Estimates from a network trained on simulations for materials that may not exist (not simulated directly).

Q: What does ML-r²SCAN+rVV10 give for BaMg3Te4 (P6_3/m)?
A: The B0 is 29 GPa.

Q: What does ML-r2SCAN meta-GGA give for ScYAs2 (I4_1/amd)?
A: The B0 is 84 GPa.

Q: What does ML-r2SCAN meta-GGA give for Cu4Sm3Si4 (Immm)?
A: The B0 is 109 GPa.

Q: What does ML-DFT (PBEsol) give for GaInSc (Pnma)?
A: The B0 is 78 GPa.

Q: What does ML-r²SCAN+U give for K6NiSi2O8 (P-1)?
A: The B0 is 43 GPa.

Task: estimate the ML-r2SCAN meta-GGA result for V5ON4 (Cm).
Answer: B0 293 GPa

Q: What does ML-r2SCAN meta-GGA give for Pr2TcO5 (I4/m)?
A: The B0 is 146 GPa.

Q: What does ML-r²SCAN+D4 give for In3Se2S (Pnnm)?
A: The B0 is 30 GPa.

Task: estimate the ML-r2SCAN meta-GGA result for Cu2Fe4Sc3S12 (P-3m1).
Answer: B0 74 GPa

Task: estimate the ML-r2SCAN meta-GGA result for GaZn2Y2 (C2/m).
Answer: B0 71 GPa

Q: What does ML-r2SCAN meta-GGA give for barytocalcite Ba0.5Ca0.5CO3?
A: The B0 is 67 GPa.

Task: estimate the ML-r2SCAN meta-GGA result for AgPdGe2 (Fm-3m).
Answer: B0 105 GPa